Neural-network predictions for known or invented materials:

When TaNi8 (I4/mmm) is calculated with ML-GGA-PBEsol, the bulk modulus is 238 GPa. When Ba4Nb3PbO12 (Im-3m) is calculated with ML-r2SCAN+U, the bulk modulus is 148 GPa.